Estimated by a model fitted to DFT

ML-r2SCAN+rVV10 gives hexagonal Ba4Ta2O9 (0001) on top of orthorhombic Na2PtO2 (011) an ideal work of separation (W_sep) of 0.87 J/m².

ML-r2SCAN+rVV10 predicts that antifluorite Rh2P (100) on top of cubic ScSe (100) has an ideal work of separation (W_sep) of 3.07 J/m².

ML-r2SCAN+rVV10 predicts that C15 YNi2 (100) on top of cubic TiNiSn (110) (remark: this method failed a lab check: work of separation) has an ideal work of separation (W_sep) of 3.19 J/m².

ML-r2SCAN+rVV10 gives B2 TbMg (110) on top of cubic MgSe2 (110) (remark: this method failed a lab check: work of separation) an ideal work of separation (W_sep) of 2.62 J/m².

ML-r2SCAN+rVV10 gives orthorhombic Hf3AlN (001) on top of cubic ZnAl2O4 (110) (remark: this method failed a lab check: work of separation) an ideal work of separation (W_sep) of 2.13 J/m².

ML-r2SCAN+rVV10 predicts that orthorhombic Ag3Sn (100) on top of cubic GeTe (110) (remark: this method failed a lab check: work of separation) has an ideal work of separation (W_sep) of 0.86 J/m².

ML-r2SCAN+rVV10 gives hexagonal NiSb (0001) on top of orthorhombic Ca2SiO4 (100) (remark: this method failed a lab check: work of separation) an ideal work of separation (W_sep) of 1.26 J/m².

ML-r2SCAN+rVV10 gives P21/m ZrTe3(001) on P-6m2 MoC(10-10) an ideal work of separation (W_sep) of 0.75 J/m².

ML-r2SCAN+rVV10 predicts that Fm-3m LaTe(100) on F-43m Li2AgSb(110) (remark: this method failed a lab check: work of separation) has an ideal work of separation (W_sep) of 0.83 J/m².

ML-r2SCAN+rVV10 predicts that bcc Li (110) on top of cubic PbSe (100) (remark: this method failed a lab check: work of separation) has an ideal work of separation (W_sep) of 1.16 J/m².

ML-r2SCAN+rVV10 gives Fm-3m Pt(111) on Pm-3m Ca3PN(110) (remark: this method failed a lab check: work of separation) an ideal work of separation (W_sep) of 1.76 J/m².

ML-r2SCAN+rVV10 gives P6222 TaGe2(10-11) on Pmc21 AlGaN2(100) [wurtzite (11-20)] (remark: this method failed a lab check: work of separation) an ideal work of separation (W_sep) of 2.22 J/m².

ML-r2SCAN+rVV10 gives hexagonal CuS (0001) on top of body-centered tetragonal In (001) an ideal work of separation (W_sep) of 1.05 J/m².

ML-r2SCAN+rVV10 predicts that hexagonal Ru (0001) on top of cubic Mo3Si (111) has an ideal work of separation (W_sep) of 4.99 J/m².

ML-r2SCAN+rVV10 predicts that WC-type ZrTe (10-10) on top of cubic Mo3Ge (100) has an ideal work of separation (W_sep) of 1.73 J/m².

ML-r2SCAN+rVV10 gives trigonal Ta2C (0001) on top of L12 NbIr3 (111) an ideal work of separation (W_sep) of 6.08 J/m².